These notes report only estimates from a machine-learned model of what the named methods would give, not calculations or measurements. Some random noise has been added.

According to surrogate r2SCAN, the energy of segregation (dopant at the optimal interface site minus dopant in the semiconductor) for a substitutional Te atom at the interface that Si(111) forms with Zn (remark: an idealized interface) equals -2.5 eV.
The best-site segregation energy for a single As atom replacing Si located at the SiGe(001)/amorphous Dy2O3 boundary (remark: an idealized interface; a learned potential made the glass), according to surrogate r2SCAN, is about -0.5 eV.
Note that the surrogate r2SCAN segregation energy (final minus initial energy as the dopant leaves the semiconductor interior for the best interface site) for the V3Ge (relaxed from COD 1538974)/Si(110) heterointerface hosting the Sc interstitial (remark: an idealized interface) is -2.85 eV.
For the segregation energy (minimum dopant energy over interface sites minus its energy within the semiconductor) for Cu at an interstitial site at the junction of ErSb (rock salt) and SiGe(110) (remark: an idealized interface), the surrogate r2SCAN value is -2.36 eV.
For the Hf5Sn3/SiGe(110) interface with a single Ru interstitial (remark: an idealized interface), the interface segregation energy (lowest-energy interface site minus semiconductor bulk site) at the surrogate r2SCAN level of theory is -3.62 eV.
